Approximate values from a learned model for materials that may not exist (not calculations)

[ML-DFT-r2SCAN] Zn2P2O7 [P-1], neutral O vacancy, O-rich: formation energy = 4.2 eV
[ML-DFT-r2SCAN] BaCu2Se2 [P-3m1, #164], neutral missing barium atom (v_Ba), under barium-rich conditions: formation energy = 3.7 eV